By comparison, the ML-estimated band gap of Tb₂Cs₃Cl₉ is 6.64 eV.
In Rb₀.₂₅BaLi₀.₇₅F₃, ML-estimated bulk modulus K is 68 GPa.
PrCBrN₂'s ML-estimated energy of formation is -1.21 eV/atom.
Au₃Gd's room-temperature ML-estimated enthalpy of formation ΔH_f is -0.68 eV per atom.